InSi3N5 (Imm2), (110) surface, from the bulk band edges | ML-HSE06 | ionization potential: 6.42 eV
SrHfO3/SrSnO3 on PrScO3(001) | an ML model of a dielectric-dependent hybrid + SOC (remark: this method failed a lab check) | conduction band lineup (SrSnO₃ measured from SrHfO₃): -2.24 eV
HgBe3S4 (P-43m), temperature: 300 | ML-r2SCAN | κL (avg., isotopically pure, 300 K, r2SCAN-BTE): 9.3 W/m-K
Tb₂FeCoSi₂ (Pmn2₁, #31), Si/Tb site exchange, charge: 0 | ML-r2SCAN | energy cost of swapping two nearby atoms: 3.67 eV
amorphous Si₀.₆₉Te₀.₃₁ON₀.₆₆₇ | ML-r2SCAN (remark: a learned potential made the glass) | predicted electronic gap counting tail states: 1.96 eV
Sr₂Sb₂O₇ weberite | ML-r2SCAN, quasi-harmonic to first order | mean linear thermal expansion coefficient at 300 K from r2SCAN: 7.2 ppm/K
Mg2ZrSn (P4/mmm), (104) surface | ML-r2SCAN+rVV10 | workfunction: 4.00 eV
CrTc₁₄Cu (Cmmm, #65) | ML-r2SCAN | plasma frequency ωp: 5.27 eV
Al₃Ca/a-SiO₂ | ML-r2SCAN (remark: a learned potential made the glass; this method failed a lab check) | effective work function: 3.13 eV
cobalt aluminide (110)/rock salt-structured vanadium carbide (110) interface | ML-r2SCAN+rVV10 (remark: this method failed a lab check) | work of separation (WoS): 4.29 J m-2
CsPO₂Cl₂ (Pnma, #62) | ML-r2SCAN | compression modulus: 10.6 GPa
nickel carbide (011̄2) (R3̄c) contact on CuBSe₂(103) (I4̄2d) | ML-r2SCAN+rVV10 with HSE06 band edges (remark: this method failed a lab check) | n-type Schottky barrier: 1.63 eV
ML lead iodide on a tantalum(111) electrode | ML-r2SCAN+rVV10 with HSE06 band edges (remark: this method failed a lab check) | n-type Schottky barrier: -0.10 eV
RbHf₂(PO₃F)₂(PO₄)F₂ (P2/c, #13) | ML-r2SCAN | electron effective mass: 4.7 m₀
Zn3Mn2Nb(PO4)6 (P1) | ML-r2SCAN+U | electron effective mass: 5.3 m₀
MnCu₂Pd₂PtRh₂ (Amm2, #38) | ML-r2SCAN | formation energy from the elements: -0.16 eV atom⁻¹